Approximate values from a learned model for known or invented materials.

[ML-HSE06 on a learned potential's paths] K3GdSc2Mo12S30 (P-1), interstitial Sc (Sc_{i}) diffusion, ion charge: 1, path: the easiest: migration barrier = 1.33 eV
[ML-HSE06 on a learned potential's paths] K2SrThS4 (P2/m), migration of the Sr vacancy, ion charge: 1, path: the easiest: migration barrier = 1.57 eV
[ML-r²SCAN+rVV10 on a learned potential's paths] BaZnCu6SiS7 (I-42m), interstitial Cu (Cu_{i}) diffusion, ion charge: 1, path: the easiest: migration barrier = 0.12 eV
[ML-HSE06 on a learned potential's paths] Ag3SbS4 (P-43n), interstitial Ag (Ag_{i}) diffusion, ion charge: 1, path: the easiest: migration barrier = 0.15 eV